Within ML-r²SCAN, AgCaPdSn (F-43m) is found to have a predicted E_gap of 0.00 eV.

Within ML-r²SCAN, B2N5NpZn2 (Cm) is found to have a predicted E_gap of 0.73 eV.

Y24Si7C (Pm) was studied in ML-r²SCAN, where its predicted E_gap equals 0.00 eV.

Within ML-r²SCAN, F6GaSc (Fm-3m) is found to have a predicted E_gap of 7.31 eV.

Within ML-PBEsol, CoRu2Sb3Sc3 (I-42m) is found to have a predicted E_gap of 0.00 eV.

CuTa2O6 (P42/mnm) was studied in ML-r2SCAN+U, where its predicted E_gap equals 1.73 eV.

Within ML-r²SCAN, Ba3Ge3VZr2 (Pnma) is found to have a predicted E_gap of 0.00 eV.

AsPd48Zn6 (Pmm2) was studied in ML-r²SCAN, where its predicted E_gap equals 0.00 eV.

MoPd12Zr3 (P4/mmm) was studied in ML-r²SCAN, where its predicted E_gap equals 0.00 eV.

C2H4CdN8O2 (P-1) was studied in ML-r2SCAN+U, where its predicted E_gap equals 3.93 eV.

NaP3Rb4Sn (P2_1/c) was studied in ML-r2SCAN+rVV10, where its predicted E_gap equals 1.27 eV.

Within ML-r²SCAN, ScRhPtAg (I-4m2) is found to have a predicted E_gap of 0.00 eV.

Ag12Ir7Mg3Zr3 (P6_3mc) was studied in ML-r²SCAN, where its predicted E_gap equals 0.00 eV.

Cs2In4Rb2S5 (F-43m) was studied in ML-r2SCAN+rVV10, where its predicted E_gap equals 1.73 eV.

Cu5Te3 (P2_1/c) was studied in ML-r2SCAN+rVV10, where its predicted E_gap equals 0.00 eV.

N2Pd5Pt (Pbam) was studied in ML-r²SCAN, where its predicted E_gap equals 0.00 eV.

Ag3Br8Na4 (C2/m) was studied in ML-r2SCAN+rVV10, where its predicted E_gap equals 0.00 eV.

Within ML-r²SCAN, K2BeGeS4 (C2) is found to have a predicted E_gap of 3.13 eV.

Within ML-r2SCAN+U, Pb2NiSeO6 (C2/m) is found to have a predicted E_gap of 2.43 eV.

FOY (Pmn2_1) was studied in ML-r2SCAN+U, where its predicted E_gap equals 5.54 eV.

O8WZnZr2 (I-42m) was studied in ML-r2SCANh, where its predicted E_gap equals 4.11 eV.

GeLi2Mg2Te (R-3m) was studied in ML-r2SCAN+rVV10, where its predicted E_gap equals 0.95 eV.

Within ML-r²SCAN, CaCu2In3 (Cmcm) is found to have a predicted E_gap of 0.00 eV.

Within ML-r2SCAN+rVV10, AgCl4H2In (C2/m) is found to have a predicted E_gap of 2.73 eV.